# Estimates from a network trained on simulations for possibly hypothetical materials (not first-principles results)

Task: estimate the ML-PBEsol + spin-orbit coupling result for Ac2 Ge5 W3 (#59).
Answer: bulk resistivity at room temperature 97 uOhm cm

Q: What does ML-DFT-r2SCAN give for Sc4AlZn2Co5 (P31m)?
A: The bulk resistivity at room temperature is 85 uOhm cm.

Q: What does ML-DFT-r2SCAN give for Ag5 Fe3 Re1 Si4 Zr4 (#187)?
A: The bulk resistivity at room temperature is 90 uOhm cm.

Q: What does ML-DFT-r2SCAN give for Ca3 Pd3 Si1 Sr5 (#12)?
A: The bulk resistivity at room temperature is 57 uOhm cm.

Q: What does ML-DFT-PBEsol give for Ni2Sb5Pd4Ru2 (P-3m1)?
A: The bulk resistivity at room temperature is 23.4 uOhm cm.

Q: What does ML-PBEsol + spin-orbit coupling give for Mg2 Sr1 Zn4 (#139)?
A: The bulk resistivity at room temperature is 17.9 uOhm cm.

Q: What does ML-DFT-PBEsol give for Pt2 Rh1 Si6 (#71)?
A: The bulk resistivity at room temperature is 19.2 uOhm cm.

Task: estimate the ML-DFT-r2SCAN result for C1 La1 (#139).
Answer: bulk resistivity at room temperature 61 uOhm cm

Task: estimate the ML-DFT-r2SCAN result for Al3 Ca1 (#59).
Answer: bulk resistivity at room temperature 17.0 uOhm cm

Task: estimate the ML-DFT-r2SCAN result for Ti2MgC (P63/mmc).
Answer: bulk resistivity at room temperature 16.4 uOhm cm

Q: What does ML-DFT-r2SCAN give for H2 W1 (#225)?
A: The bulk resistivity at room temperature is 21.2 uOhm cm.

Q: What does ML-DFT-r2SCAN give for C2 Lu2 Te1 (#139)?
A: The bulk resistivity at room temperature is 32.9 uOhm cm.

Q: What does ML-DFT-r2SCAN give for Ag3Po2 (P-421m)?
A: The bulk resistivity at room temperature is 78 uOhm cm.

Task: estimate the ML-DFT-r2SCAN result for Ag13 Zn3 (#38).
Answer: bulk resistivity at room temperature 4.39 uOhm cm

Task: estimate the ML-DFT-r2SCAN result for Sr2InGa3 (Aea2).
Answer: bulk resistivity at room temperature 47 uOhm cm

Q: What does ML-PBEsol + spin-orbit coupling give for As1 Sn1 Ta1 (#129)?
A: The bulk resistivity at room temperature is 62 uOhm cm.

Q: What does ML-DFT-r2SCAN give for Bi1 Sb3 Te2 Y6 (#12)?
A: The bulk resistivity at room temperature is 22.2 uOhm cm.

Q: What does ML-DFT-r2SCAN give for Bi2 Cu6 O12 Y1 (#6)?
A: The bulk resistivity at room temperature is 82 uOhm cm.

Q: What does ML-PBEsol + spin-orbit coupling give for Al1 Cu2 Fe6 Ni7 (#10)?
A: The bulk resistivity at room temperature is 5.8 uOhm cm.

Task: estimate the ML-DFT-r2SCAN result for TbFeSi2 (P21/m).
Answer: bulk resistivity at room temperature 39.0 uOhm cm

Task: estimate the ML-DFT-PBEsol result for Hf1 Te4 Ti2 (#5).
Answer: bulk resistivity at room temperature 141 uOhm cm

Task: estimate the ML-DFT-r2SCAN result for Ca21 Hf12 In16 La7 (#71).
Answer: bulk resistivity at room temperature 160 uOhm cm

Q: What does ML-DFT-r2SCAN give for HfZr3ScC6 (Pmmm)?
A: The bulk resistivity at room temperature is 22.1 uOhm cm.

Task: estimate the ML-DFT-r2SCAN result for Mg5ZnSn (P4/mmm).
Answer: bulk resistivity at room temperature 15.2 uOhm cm

Task: estimate the ML-DFT-r2SCAN result for C1 Te1 V2 (#194).
Answer: bulk resistivity at room temperature 61 uOhm cm

Task: estimate the ML-DFT-r2SCAN result for Cr1 Fe8 Ga3 Pd5 (#55).
Answer: bulk resistivity at room temperature 21.1 uOhm cm

Q: What does ML-DFT-r2SCAN give for La1 Mg3 Pd2 (#191)?
A: The bulk resistivity at room temperature is 27.7 uOhm cm.

Task: estimate the ML-DFT-r2SCAN result for ScTiAl2 (Cmcm).
Answer: bulk resistivity at room temperature 47 uOhm cm

Q: What does ML-DFT-r2SCAN give for ordered Hf₀.₅Zr₀.₅Bi (#129)?
A: The bulk resistivity at room temperature is 29.3 uOhm cm.

Task: estimate the ML-DFT-r2SCAN result for Sc3SiB5 (P-62m).
Answer: bulk resistivity at room temperature 13.7 uOhm cm

Task: estimate the ML-DFT-r2SCAN result for N1 O5 Sc5 (#12).
Answer: bulk resistivity at room temperature 20.0 uOhm cm

Task: estimate the ML-DFT-r2SCAN result for H9 Ho1 Si2 Tb4 (#119).
Answer: bulk resistivity at room temperature 42.9 uOhm cm